Learned estimates of DFT results for known or invented materials.

| compound | space group | method | largest effective e31 of a substrate-clamped film [C/m²] |
|---|---|---|---|
| Ga2GeS | I-42d | ML-r²SCAN | 0.46 |
| ZrTa(VO4)3 | R3c | ML-r²SCAN | 0.307 |
| In4Po3O12 | P1 | ML-r²SCAN | 1.68 |
| Al6Mg4O12S | I-43m | ML-r²SCAN | 0.274 |
| Mo3Bi10Se24 | C2 | ML-r²SCAN | 0.273 |
| AgFe2TaS4 | P-42m | ML-r²SCAN | 0.171 |
| MgAl6O10 | Cm | ML-r²SCAN | 0.082 |
| BeCdS2 | Pna21 | ML-r²SCAN | 0.275 |
| Ga4ZnMgSe8 | P-4 | ML-r2SCAN+rVV10 and HSE06 | 0.125 |
| BiHSe2O6 | Cc | ML-r2SCAN+rVV10 and r2SCAN | 0.41 |
| Pb4ZrO6 | Cc | ML-r²SCAN | 0.84 |
| AuZn2InTe4 | P1 | ML-r²SCAN | 0.099 |
| Ba3SrN2F2 | Cm | ML-r²SCAN | 1.96 |
| Y6MgSi2Te14 | P3 | ML-r²SCAN | 1.07 |
| FeCr3B4O12 | R32 | ML-r2SCAN+U and HSE06 | 0.46 |
| Zn4Al6O12S | I-43m | ML-r²SCAN | 0.100 |